Estimates, from a fitted model

# ML-estimated band-gap energy [eV]; ML-estimated zero-frequency dielectric constant; ML-estimated room-temperature thermal conductivity [W/mK]
Mg2OSe = 4.4 12 5.6
Tb₄S₃NCl₃ = 3.1 14 1.30
MnIn₂PbSe₅ = 1.4 21 0.82
Mn₃Ag₂Se₄ [No. 15] = 1.6 14 0.80
LaBiSb2O8 = 3.2 21 2.24
NaZr₀.₂In₀.₈S₂ = 2.6 18 1.08
Sr0.1812Ba1.6308H2.618Br [P-3m1] = 3.0 10 1.63
SnSe0.5S0.5 [R3m] = 0.9 29 1.00
BiSBr0.59Cl0.41 = 1.9 43 0.76
AgBr₀.₉₆Cl₀.₀₄ = 2.6 12 0.74
C3H4O1.94Cl0.06 = 5.2 3.5 3.09
Yb₀.₀₁Bi₁.₉₉Pd₃PtO₈ = 1.0 19 3.64
TaAg₃S₄ = 2.6 5.4 0.99
Cs₃Sb₂Br₂.₂₅I₆.₇₅ = 2.1 15 0.269
In5Sb3Te3 = 0.55 17 1.60
SbTeBr = 1.4 51 1.04